Surrogate-model predictions for possibly hypothetical materials:

glassy Si17Hf13.5Zn4.2O65.3 / ML-r²SCAN (remark: a learned potential made the glass) / static dielectric constant: 9.1
glassy Sr27.3B9.2Hf7.5O56 / ML-r²SCAN (remark: a learned potential made the glass) / static dielectric constant: 12.4
amorphous Si93Al7 oxynitride with 39% N / ML-r²SCAN (remark: a learned potential made the glass) / static dielectric constant: 5.84
glassy La30.8Sc9.2O60 / ML-r²SCAN (remark: a learned potential made the glass) / static dielectric constant: 25.5
amorphous Ga45Se55 / ML-r²SCAN (remark: a learned potential made the glass) / static dielectric constant: 11.9
amorphous Si65Zr28B7 oxynitride with 30% N / ML-r²SCAN (remark: a learned potential made the glass) / static dielectric constant: 9.1
glassy Si–Ge–Hf–O–N (33.4 at.% Si, 2.7 at.% Ge, 1.9 at.% Hf, 34.1 at.% O and 27.9 at.% N) / ML-r²SCAN (remark: a learned potential made the glass) / static dielectric constant: 6.67
amorphous Ge26Se51Te23 / ML-r²SCAN (remark: a learned potential made the glass) / static dielectric constant: 11.3
amorphous Te50Nb30Mo20 oxide / ML-r²SCAN (remark: a learned potential made the glass) / static dielectric constant: 24.7
glassy AsSbTeSe (atomic ratio As:Sb:Te:Se = 31:9:32:28) / ML-r²SCAN (remark: a learned potential made the glass) / static dielectric constant: 21.8
amorphous Zn69Sn18Ga13 oxide / ML-r²SCAN (remark: a learned potential made the glass) / static dielectric constant: 13.4
glassy ZrSH (atomic ratio Zr:S:H = 4:79:17, ρ = 2.341 g/cm³) / ML-r²SCAN (remark: a learned potential made the glass) / static dielectric constant: 7.7
glassy Si18.8Y9.4B5.8Al2.2O63.8 / ML-r²SCAN (remark: a learned potential made the glass) / static dielectric constant: 7.35
glassy GeTeSe (atomic ratio Ge:Te:Se = 14:17:69) / ML-r²SCAN (remark: a learned potential made the glass) / static dielectric constant: 11.8
amorphous Hf64Ta30Ca6 oxide / ML-r²SCAN (remark: a learned potential made the glass) / static dielectric constant: 18.7
glassy In29.1Mg11.8Ge1.3O57.9 / ML-r²SCAN (remark: a learned potential made the glass) / static dielectric constant: 14.4
glassy Al19.8Mg16.4Zr5.9O57.9 / ML-r²SCAN (remark: a learned potential made the glass) / static dielectric constant: 11.1
glassy Hf13.7Y10.3Ta7.5Bi2.7O65.8 / ML-r²SCAN (remark: a learned potential made the glass) / static dielectric constant: 20.3
glassy Si26.5K7.1Ge2.2Mg1.5O62.6 / ML-r²SCAN (remark: a learned potential made the glass) / static dielectric constant: 5.19
glassy Zr19.6Mg8.5Si7.4K1.5O63.1 / ML-r²SCAN (remark: a learned potential made the glass) / static dielectric constant: 15.3
amorphous Zr85Sc15 oxide / ML-r²SCAN (remark: a learned potential made the glass) / static dielectric constant: 23.7
glassy GeTeSe (atomic ratio Ge:Te:Se = 37:13:50) / ML-r²SCAN (remark: a learned potential made the glass) / static dielectric constant: 13.4
glassy Sn19Al11Zr2.4W2.1O65.5 / ML-r²SCAN (remark: a learned potential made the glass) / static dielectric constant: 13.4
glassy Zr12.7Al9.8In8.4Hf5.5O63.6 / ML-r²SCAN (remark: a learned potential made the glass) / static dielectric constant: 17.2